Estimates, from a fitted model

Each compound, then its ML-estimated Young's modulus E [GPa]
YBrO4 = 79
Hf0.98V0.02C0.994 = 444
Ti0.96Sn0.04O0.94 = 243
SnNiNb = 173
NaIn0.98Ga0.02Ge = 40.4
Nb4H2N3 = 346
Ti0.66V0.34C = 477
B6S = 427
Ti0.4312Nb0.0088Ta0.48V0.08C = 515
Ho0.8Y0.2 = 63
AlZr4N3 = 272
MnGa3 = 139
Zr1.24Ni2Sn1.76 = 172
Ti0.9Ga0.1 = 134
K3FeF6 = 43.4
Si3Gd2O9 (P6_3/m, no. 176) = 123
V3Ga0.56Sn0.44 = 164
B2IrW2 = 404
PrMo = 65
BiNiCe2 = 62
V2ZrS7 = 48.8
V2AlN = 286
Ni12Si7 = 198
PbMo3Ba4O12 = 138
Ti3Si0.27Ge0.73C2 = 317
Ti0.55Ta0.44V0.0098Cr0.0002C = 518
Mo0.33Co0.225Ni0.225Al0.22 = 209
Nb1.11Co1.89 = 260
Fm-3m Ti0.95Lu0.05C0.91 = 433
Mg2Tm = 64
HfInGeN = 131
Al19Ba15 = 47.7